Properties predicted by machine learning (not calculations):

When CrO6TeZn (P-31c, #163) (for T = 300 K) is calculated with ML-r2SCAN+U, the median heat-carrier MFP is 19.2 nm.
We ran ML-r²SCAN on gallium molybdenum sulfide (Ga2MoS6) (P42/mnm, #136) (for T = 300 K) and found that its median heat-carrier MFP is 18.7 nm.
When BaCaMgAsP (Cmc21) (at 300 K) is calculated with ML-r2SCAN+rVV10, the median heat-carrier MFP is 35.3 nm.
We ran ML-r²SCAN on TlV3O8 (P21/m) (at 300 K) and found that its median heat-carrier MFP is 1.91 nm.
When yttrium manganese tungsten oxide (Y11MnW12O48) (P2/m, #10) (for T = 300 K) is calculated with ML-r2SCAN+U, the median heat-carrier MFP is 32.9 nm.
When Bi2Ga4O9 (Pbam) (at 300 K) is calculated with ML-r2SCAN+U, the median heat-carrier MFP is 65 nm.
We ran ML-r²SCAN on cesium thallium niobium oxide (CsTl2NbO4) (Pmn21, #31) (for T = 300 K) and found that its median heat-carrier MFP is 9.0 nm.
We ran ML-r2SCAN+rVV10 on AgBaLuSTe2 (Cmcm, #63) (for T = 300 K) and found that its median heat-carrier MFP is 32.3 nm.
When Mg5SeTe4 (Immm, #71) (for T = 300 K) is calculated with ML-r2SCAN+rVV10, the median heat-carrier MFP is 54 nm.
When CaCr3MgNiO8 (P21/c, #14) (for T = 300 K) is calculated with ML-r2SCAN+U, the median heat-carrier MFP is 41 nm.
We ran ML-r²SCAN on B2O5Th (C2/c, #15) (for T = 300 K) and found that its median heat-carrier MFP is 10.0 nm.
When CaO4S (Cmcm, #63) (for T = 300 K) is calculated with ML-r²SCAN, the median heat-carrier MFP is 16.0 nm.
When MgP4Si2Zn (I-4, #82) (for T = 300 K) is calculated with ML-r²SCAN, the median heat-carrier MFP is 305 nm.
When Be2F2O3RbSb (R32, #155) (for T = 300 K) is calculated with ML-r²SCAN, the median heat-carrier MFP is 5.9 nm.
We ran ML-r2SCAN+rVV10 on CrS3Si (R-3, #148) (for T = 300 K) and found that its median heat-carrier MFP is 128 nm.
When radium aluminum oxide (RaAl2O4) (Fd-3m, #227) (for T = 300 K) is calculated with ML-r²SCAN, the median heat-carrier MFP is 2.91 nm.
When As12Be2Ge6MgZn3 (P1, #1) (for T = 300 K) is calculated with ML-r²SCAN, the median heat-carrier MFP is 269 nm.
When manganese cobalt copper oxide (MnCo8Cu3O12) (C2/c, #15) (for T = 300 K) is calculated with ML-r2SCAN+U, the median heat-carrier MFP is 91 nm.
We ran ML-r2SCAN+rVV10 on ScI2Br (R-3m) (at 300 K) and found that its median heat-carrier MFP is 15.4 nm.
We ran ML-r²SCAN on C12H14O2S (P21, #4) (for T = 300 K) and found that its median heat-carrier MFP is 11.4 nm.
When cobalt nickel oxide (CoNi2O4) (P2/c, #13) (for T = 300 K) is calculated with ML-r2SCAN+U, the median heat-carrier MFP is 73 nm.
We ran ML-r2SCAN+U+rVV10 on NpP4Ru3O20 (P4/n) (at 300 K) and found that its median heat-carrier MFP is 27.6 nm.
We ran ML-r²SCAN on potassium molybdenum oxide (K2MoO4) (Fd-3m, #227) (for T = 300 K) and found that its median heat-carrier MFP is 4.2 nm.
When Li3O4P (Pmn21, #31) (for T = 300 K) is calculated with ML-r²SCAN, the median heat-carrier MFP is 55 nm.
When H6LiN3Sn (P21/c, #14) (for T = 300 K) is calculated with ML-r²SCAN, the median heat-carrier MFP is 27.5 nm.
When PSe (P21/c) (at 300 K) is calculated with ML-r2SCAN+rVV10, the median heat-carrier MFP is 9.3 nm.
We ran ML-r²SCAN on strontium nickel indium oxide (SrNiIn4O8) (R3m, #160) (for T = 300 K) and found that its median heat-carrier MFP is 37 nm.
We ran ML-r²SCAN on potassium sulfide (K2S5) (Pnma, #62) (for T = 300 K) and found that its median heat-carrier MFP is 7.5 nm.
We ran ML-r²SCAN on MgZn4Re3HSe9 (P-1) (at 300 K) and found that its median heat-carrier MFP is 60 nm.
When barium strontium silver arsenide (BaSrAg2As2) (P-3m1, #164) (for T = 300 K) is calculated with ML-r2SCAN+rVV10, the median heat-carrier MFP is 20.7 nm.
We ran ML-r2SCAN+rVV10 on potassium sodium indium sulfide (K4NaInS4) (I222, #23) (for T = 300 K) and found that its median heat-carrier MFP is 12.8 nm.